Surrogate-model predictions

Calculations on the nearest-neighbour configuration of the Ti_Zr substitutional defect and Ti substituting for Zr in ZrSiO4 (I41/amd) with ML-HSE06 yield a binding energy with pair and constituents neutral of 0.04 eV.
With ML-predicted HSE06, we obtain for a complex of Hf on the Si site and a Li_i interstitial in β-Si3N4 (remark: shallow levels aren't counted) a ε(-2/-3) above the valence band maximum of 5.59 eV.
With surrogate HSE06, we obtain for the Na_Zr-V_Zr complex in m-ZrO2 a binding energy when E_F lies at the conduction band's bottom of -1.45 eV.
With ML-predicted r2SCAN, we obtain for Pd interstitial with charge +1 in HfO2 (monoclinic) a migration enthalpy of 2.91 eV.
Calculations on a H atom at an interstitial site beside S in place of one Sb atom in zinc-blende GaSb with ML-estimated HSE06 yield a fixed-charge binding energy (q = 0) of 1.15 eV.
With ML-estimated HSE06, we obtain for a Fe_Ga substitution next to Hf on the Ga site in beta-Ga2O3 (C2/m) an association energy for Fe_Ga(0) + Hf_Ga(+1) → Fe_Ga–Hf_Ga(+1) of 0.06 eV.
With ML-predicted HSE06, we obtain for a N_i interstitial beside a Cl interstitial in 4H-SiC (P63mc) (remark: shallow levels aren't counted) a (+2/+1) level measured from the valence band maximum of 0.76 eV.
With ML-HSE06, we obtain for a nearest-neighbor pair of a sodium interstitial and an arsenic atom occupying a silicon site in silicon (remark: shallow levels aren't counted) a ε(+2/0) measured down from the conduction band edge of 0.27 eV.
With estimated HSE06, we obtain for the Te_Ge-Cr_i complex in germanium (remark: shallow levels aren't counted) a thermodynamic charge transition level (+2/+1) from the valence band of 0.61 eV.
With estimated HSE06, we obtain for Ca migration by the interstitial mechanism in BAs (F-43m) (zinc-blende, charge +2) an activation energy for migration of 1.98 eV.
With surrogate HSE06, we obtain for fluorine replacing an oxygen atom paired with iron on the titanium site in tetragonal SrTiO3 (remark: shallow levels aren't counted) a location of ε(0/-1) above the valence band edge of 3.01 eV.
With surrogate HSE06, we obtain for the C_Ga-Y_Ga pair in wurtzite GaN (P63mc) a binding energy (Fermi level at mid-gap) of 0.6 eV.
With estimated r2SCAN, we obtain for the +2 state of Cr interstitial in anatase TiO2 a migration barrier of 1.03 eV.
Calculations on C on La's site next to interstitial vanadium (V, which isn't a vacancy) in hexagonal La2O3 (P-3m1) with ML-HSE06 yield a binding energy (positive if they attract) (C_La(-4) + vanadium_i(0) → C_La–vanadium_i(-4)) of 3.27 eV.
With surrogate HSE06, we obtain for Li on Si's site next to P on Si's site in alpha-quartz SiO2 (P3221) a charge-conserving binding energy for Li_Si(+1) + P_Si(+1) → Li_Si–P_Si(+2) of 0.08 eV.
With surrogate HSE06, we obtain for the nearest-neighbour pair of the Mg_Al substitutional defect and Mn occupying one Al site in wurtzite AlN a stabilization energy of the pair in Mg_Al(-1) + Mn_Al(+1) → Mg_Al–Mn_Al(0) of 0.68 eV.